{"compound": "TiAl(101) coating on RuO2(110)", "method": "ML-r²SCAN+rVV10", "remark": "this method failed a lab check", "separation work [J m⁻²]": 4.76}
{"compound": "Ir(111) coating on SrVO3(110)", "method": "ML-r²SCAN+rVV10", "remark": "this method failed a lab check", "separation work [J m⁻²]": 1.28}
{"compound": "La(001) on Ta-ended Ta2B(001) (CuAl2 structure)", "method": "ML-r²SCAN+rVV10", "remark": "this method failed a lab check", "separation work [J m⁻²]": 2.67}
{"compound": "Ni(111) on Pd-ended PdCoO2(0001) (delafossite structure)", "method": "ML-r²SCAN+rVV10", "remark": "this method failed a lab check", "separation work [J m⁻²]": 4.73}
{"compound": "Cd(0001) coating on Ti-terminated Ti2SnC(0001)", "method": "ML-r²SCAN+rVV10", "remark": "this method failed a lab check", "separation work [J m⁻²]": 2.96}
{"compound": "Sr(111) on B-ended TaB2(0001) (aluminium diboride structure)", "method": "ML-r²SCAN+rVV10", "remark": "this method failed a lab check", "separation work [J m⁻²]": 2.76}
{"compound": "Pd(001) coating on Sc-terminated ScB2(11−21)", "method": "ML-r²SCAN+rVV10", "remark": "this method failed a lab check", "separation work [J m⁻²]": 3.81}
{"compound": "Cu3Au(111) coating on Ta3N5(110)", "method": "ML-r²SCAN+rVV10", "remark": "this method failed a lab check", "separation work [J m⁻²]": 1.37}
{"compound": "In(101) coating on ZrC(001)", "method": "ML-r²SCAN+rVV10", "remark": "this method failed a lab check", "separation work [J m⁻²]": 1.61}
{"compound": "CuAu(101) coating on YAlO3(100)", "method": "ML-r²SCAN+rVV10", "remark": "this method failed a lab check", "separation work [J m⁻²]": 1.09}
{"compound": "Cu(001) on Si-ended Mo3Si(110) (A15 structure)", "method": "ML-r²SCAN+rVV10", "remark": "this method failed a lab check", "separation work [J m⁻²]": 3.25}
{"compound": "CuPd(110) coating on BaO-terminated BaZrO3(001)", "method": "ML-r²SCAN+rVV10", "remark": "this method failed a lab check", "separation work [J m⁻²]": 0.99}